Approximate values from a learned model for known or invented materials (not simulated directly).

[ML-r2SCAN+U and HSE06] Mn3TeO6 [R-3, No. 148]: static relative permittivity = 12.2
[ML-r²SCAN] GaAl2Si2As3 [Pnnm], (110) surface, from the bulk band edges: ionisation energy = 5.14 eV
[ML-r2SCAN+rVV10 with HSE06 band edges] cobalt(0001)/beryllium aluminate (101) (olivine type) interface: n-type Schottky barrier = 4.60 eV
[ML-r²SCAN] LuCo2 [Fd-3m]: direction-averaged coefficient of linear thermal expansion (CLTE) at 300 K = 15.2 ×10⁻⁶ K⁻¹
[ML-r²SCAN] amorphous SiO2/HfO2 stack with an oxide layer whose cations are 50% cerium and 50% scandium (remark: a learned potential made the glass; this method failed a lab check; the HfO2 is largely crystalline): V_th shift = -0.382 V
[ML-r²SCAN] amorphous indium-germanium-antimony-tellurium (10 at.% In, 44 at.% Ge, 14 at.% Sb and 32 at.% Te) (remark: a learned potential made the glass): DC dielectric constant = 32.1
[ML-r2SCAN with HSE06's shift] amorphous germanium-silicon-tellurium-sulfur (7 at.% Ge, 7 at.% Si, 48 at.% Te and 38 at.% S) (remark: a learned potential made the glass; this method failed a lab check): predicted Tauc band gap = 0.78 eV
[ML-r²SCAN] WSiB2 [Amm2, No. 38]: bulk elastic modulus = 256 GPa
[ML-HSE06] Ca5MgP2S13 [C2/m, No. 12]: predicted bandgap energy = 3.30 eV
[ML-r2SCAN+rVV10] Li3PbCl7 [Cm, No. 8]: static relative permittivity = 8.0
[ML-r²SCAN] LaCdPO [R-3m]: ε_∞ (r2SCAN) = 7.80
[ML-HSE06] ordered Cs3.5K3.5Rb3Ba0.5Sr0.5Sb4 [R3m, No. 160]: predicted bandgap energy = 1.31 eV
[ML-r²SCAN] Gd2Zn2O5 [R-3m, No. 166]: bulk elastic modulus = 137 GPa
[ML-r2SCAN with HSE06's shift] amorphous Ta/Nb/Ba-doped TiO2 (15 cation % Ta, 4 cation % Nb and 3 cation % Ba) (remark: a learned potential made the glass; this method failed a lab check): predicted Tauc band gap = 4.08 eV
[ML-r2SCAN+rVV10 with HSE06 band edges] R-3c Ti2O3(11-20) on I-42d AgGaSe2(110) (remark: this method failed a lab check): n-type Schottky barrier = 0.06 eV
[ML-r²SCAN] Co7Ni2B [Pnma, No. 62], Ni–B antisite pair, charge: 0: energy cost of swapping two nearby atoms = 0.37 eV
[ML-r²SCAN] Zr6PtPbC5 [R3, No. 146]: heat of formation = -0.83 eV per atom
[ML-r²SCAN] AuRh3 [Pm-3m, No. 221]: bulk elastic modulus = 238 GPa
[ML-r²SCAN] CaY2IrO6 [P21/c, No. 14]: bulk elastic modulus = 153 GPa
[ML-DD-RSH-CAM] GeSe2 [I41/acd], Se vacancy (remark: further charges may be stable): transition level ε(-/0) measured from the VBM = 2.21 eV
[ML-r²SCAN] fcc Rh, Sn as a dilute alloying solute: heat of solution with respect to the pure elemental solute = -0.70 eV
[ML-r²SCAN] La8Ru3Rh3 [Pnnm, No. 58]: plasma frequency = 1.94 eV
[ML-r2SCAN+rVV10] ordered Ba2.5Sr0.5TeO6 [P-1, No. 2]: m_e* = 0.57 mₑ
[ML-r2SCAN+rVV10] NiRuS2 [R3, No. 146]: plasma frequency = 1.06 eV